# Surrogate-model predictions for real and hypothetical materials

ML-r2SCAN+rVV10 run on SrZnTe2 [Cm] finished: m_h* = 0.57 mₑ
ML-DFT-r2SCAN run on La3O22Re5 [R-3] finished: m_h* = 23.5 mₑ
ML-r2SCAN+rVV10 run on C12H16O7 [P-1] finished: m_h* = 11.1 mₑ
ML-r2SCAN+rVV10 run on BaCl8In2 [P2/c] finished: m_h* = 5.4 mₑ
ML-r2SCAN+rVV10 run on Ba2HgInS8Sc [Cmce] finished: m_h* = 1.51 mₑ
ML-DFT-r2SCAN run on F3MoNa3O3 [R3] finished: m_h* = 17.1 mₑ
ML-r2SCAN+U run on NiSc2B4O10 [Cc] finished: m_h* = 7.8 mₑ
ML-r2SCAN+U run on Ac2CoGaO6 [I4/mmm] finished: m_h* = 2.14 mₑ
ML-DFT-r2SCAN run on Ag2CuS4Sb [I-4] finished: m_h* = 0.87 mₑ
ML-r2SCAN+rVV10 run on C8H8Cl2Si4Zn [P1] finished: m_h* = 3.06 mₑ
ML-r2SCAN+U run on CsF6GaV [Imma] finished: m_h* = 16.3 mₑ
ML-DFT-r2SCAN run on AgF2 [Cmce] finished: m_h* = 2.87 mₑ
ML-r2SCAN+U run on rhombohedral F3Sc [R-3c] finished: m_h* = 6.5 mₑ
ML-DFT-r2SCAN run on Ba2NaV2O8 [R3] finished: m_h* = 9.1 mₑ
ML-r2SCAN+U+rVV10 run on Ba2Cl6Mn [P21/c] finished: m_h* = 13.1 mₑ
ML-r2SCAN+rVV10 run on HP3Sr5 [P63/mcm] finished: m_h* = 0.316 mₑ
ML-r2SCAN+rVV10 run on Pu2H3C5Br5N2 [C2/c] finished: m_h* = 34 mₑ
ML-r2SCAN+U run on F9K2RbV3 [Pn-3m] finished: m_h* = 18.9 mₑ
ML-r2SCAN+U run on NiO11P4 [P21/c] finished: m_h* = 13.7 mₑ
ML-r2SCAN+rVV10, averaged at 300 K run on O4PY [P31c] finished: average hole effective mass = 3.05 mₑ
ML-DFT-r2SCAN run on K3N6Pa2U [C2/m] finished: m_h* = 24.8 mₑ
ML-DFT-r2SCAN run on O7Ta2Zn2 [C2/m] finished: m_h* = 1.92 mₑ
ML-r2SCAN+U run on FeNpO8RbTi2 [P-1] finished: m_h* = 24.1 mₑ
ML-DFT-r2SCAN run on Mg31O32Zn [Pm-3m] finished: m_h* = 3.3 mₑ